Estimates, from a fitted model

ML-estimated band gap [electron volts]:
LiInI$_{3.4}$Br$_{0.6}$O$_{12}$ | 4.24
Zn$_{2}$GeS$_{4}$ | 3.12
Al$_{2}$GePbSe$_{6}$ | 2.03
Cs2AgBiBr2.83I3.17 | 2.06
C$_{6}$H$_{3}$IrSe$_{2}$ | 2.37
K$_{3.3}$Rb$_{0.7}$SnSe$_{4}$ | 2.29
LuBr2.25Cl0.75 (C2/m) | 5.40
Ag$_{2}$SnCdSe$_{4}$ | 1.05
AgMgPS$_{3}$ | 2.86
Sb$_{2}$GeSe$_{4}$ | 0.72
Hf$_{0.4}$Zr$_{1.6}$SN$_{2}$ | 2.72
Ga$_{2}$BeS$_{4}$ | 3.83
SbI | 0.94
AuSnNaS$_{3}$ | 2.23
NiS$_{0.99}$Cl$_{0.01}$ | 0.32
BP$_{2}$S | 1.79
In$_{0.2}$Ga$_{0.8}$P | 2.24
CuAlEuS$_{3}$ | 2.28
In$_{0.14}$Ga$_{0.86}$CuTe$_{2}$ | 1.25
Cu$_{0.55}$Ag$_{0.4}$In$_{0.95}$Ga$_{0.05}$Te$_{2}$ | 0.93
MgYSbO | 1.49
Cs$_{0.4}$K$_{0.6}$InTe$_{2}$ | 1.83
Rb$_{2}$Mo$_{3}$S$_{1.2}$Se$_{1.8}$O$_{16}$ | 3.05
Ga$_{2}$BaSiSe$_{6}$ | 2.82
Li$_{2}$Sr$_{3}$O$_{13}$S$_{3}$ | 7.63
HgBa$_{2}$O$_{2}$ | 2.18
CuAl0.96Ga0.04S2 | 3.40
H18SeO12 (Cc) | 6.01
In$_{8}$S$_{1.08}$Te$_{13.92}$ (#15) | 0.98
Rb$_{2}$As$_{2}$IrSe$_{6}$ | 1.27
Cr$_{0.96}$Fe$_{0.04}$F$_{3}$ | 3.34
KZn2FeO4 | 2.66